According to ML-PBEsol with spin–orbit coupling, LaTiIn4Au2 in P-1 has a bulk resistivity at room temperature of 70 μΩ·cm.